Estimates, from a fitted model

# ML-estimated thermal conductivity λ [W/(m K)]; ML-estimated shear modulus G [GPa]
Ba3InFeO6 (R-3c) = 1.7, 49.1
La6Sn3Te14 = 1.1, 24.0
NiCCl3 = 2.8, 11.5
MnK0.15Se0.85 = 2.1, 16.2
Co2Re6O23 = 2.9, 20.4
Rb2Mn3S3N9 = 2.6, 15.2
In2S5 = 1.4, 15.6
Hg0.53Cd0.47Te = 1.2, 14.3
EuFe2As0.76P1.24 = 3.7, 49.2
Hf3Si4Ni3 (I-43d) = 10, 103
In0.96Al0.04Te = 0.78, 15.3
RhZrP = 8, 103
RbLuW2O8 = 2.7, 38.3
Y2S2Se = 4.3, 30.9
Bi2TbFeO6 (P21/c) = 1.8, 49.6
Tm2Sr3SiGe2 = 1.2, 33.8